Approximate values: calculated results with some random noise added.

For a pair made of a vacancy on the aluminum sublattice and a vacancy on the oxygen sublattice (V(Al)–V(O)) in theta-alumina (remark: v_Al(-3) may not be converged), we find the approximate PBE0 binding energy (positive if they attract) (v_Al(-3) + v_O(+2) → v_Al–v_O(-1)) to be 5.0 eV.
Estimated binding energy (positive if they attract) (Li_Mg(-1) + N_O(-1) → Li_Mg–N_O(-2)) for a pair made of lithium at the magnesium position and nitrogen at the oxygen position (Li(Mg)–N(O)) in magnesium oxide (MgO) (approximate r2SCAN): -0.68 eV.
Within the approximate HSE06 approximation, the binding energy (positive if they attract) (Al_Hf(0) + Al_Hf(0) → Al_Hf–Al_Hf(0)) for a pair made of aluminum at the hafnium position and aluminum at the hafnium position (Al(Hf)–Al(Hf)) in monoclinic hafnium oxide takes the value 1.9 eV.
The approximate HSE06 result for the binding energy (positive if they attract) (Fermi level at mid-gap) of a pair made of germanium at the gallium position and manganese at the gallium position (Ge(Ga)–Mn(Ga)) in gallium nitride (GaN) is 0.20 eV.
As for a pair made of a vacancy on the hafnium sublattice and the hydrogen interstitial (V(Hf)–H(i)) in monoclinic hafnium oxide (remark: the host may rearrange around v_Hf–H_i(+1); the host may rearrange around v_Hf(0)), the binding energy (positive if they attract) (v_Hf(0) + H_i(+1) → v_Hf–H_i(+1)) with approximate PBE0 comes out at about 1.1 eV.
The approximate PBE0 value of the binding energy (positive if they attract) (Mg_Si(-1) + O_i(0) → Mg_Si–O_i(-1)) for a pair made of magnesium at the silicon position and the oxygen interstitial (Mg(Si)–O(i)) in beta-silicon nitride (remark: Mg_Si–O_i can rearrange into a lower defect) is about 1.3 eV.
For the binding energy (positive if they attract) (Nb_Hf(0) + Sn_Hf(0) → Nb_Hf–Sn_Hf(0)) of Nb on Hf's site next to Sn on Hf's site in monoclinic HfO2 (P21/c), approximate r2SCAN yields about 0.48 eV.
With exchange and correlation described by approximate r2SCAN, the binding energy (positive if they attract) (F_O(+1) + v_O(0) → F_O–v_O(+1)) for a pair made of fluorine at the oxygen position and a vacancy on the oxygen sublattice (F(O)–V(O)) in magnesium oxide (MgO) is -0.3 eV.
Within the approximate HSE06 approximation, the binding energy (positive if they attract) (Fermi level at the conduction band's bottom) for a pair made of oxygen at the nitrogen position and the fluorine interstitial (O(N)–F(i)) in gallium nitride (GaN) (remark: F_i can rearrange into a lower defect) takes the value 1.2 eV.
Within approximate HSE06, the binding energy (positive if they attract) (Fermi level at the valence band's top) for a pair made of boron at the silicon position and the fluorine interstitial (B(Si)–F(i)) in α-quartz silica (P3_221, #154) (remark: B_Si–F_i(0) can rearrange into a lower defect; B_Si–F_i can rearrange into a lower defect; F_i(+1) can rearrange into a lower defect; F_i can rearrange into a lower defect) comes to about 1.6 eV.
Q: What is the approximate r2SCAN binding energy (positive if they attract) (F_O(+1) + N_O(0) → F_O–N_O(+1)) for a pair made of fluorine at the oxygen position and nitrogen at the oxygen position (F(O)–N(O)) in hafnium oxide (HfO2) (Pca2_1, #29)? A: about 0.08 eV.
With approximate HSE06, the binding energy (positive if they attract) (Fermi level at mid-gap) for a pair made of nitrogen at the oxygen position and tin at the zinc position (N(O)–Sn(Zn)) in zinc oxide (ZnO) is 2.09 eV.
Estimated binding energy (positive if they attract) (Hf_In(+1) + Zn_Ga(-1) → Hf_In–Zn_Ga(0)) for a pair made of hafnium at the indium position and a zinc antisite on the gallium site (Hf(In)–Zn(Ga)) in IGZO (InGaZnO4) (P2/m, #10, an ordered alloy) (approximate PBE0): about -0.12 eV.
For a pair made of oxygen at the carbon position and a vacancy on the silicon sublattice (O(C)–V(Si)) in 4H-silicon carbide (remark: v_Si can rearrange into a lower defect), the approximate HSE06 binding energy (positive if they attract) (O_C(0) + v_Si(-1) → O_C–v_Si(-1)) is 5.39 eV.
The binding energy (positive if they attract) (P_Si(+1) + v_C(-2) → P_Si–v_C(-1)) that approximate r2SCAN assigns to P on Si's site next to a vacancy of C in 4H-SiC (P63mc) is about 1.63 eV.
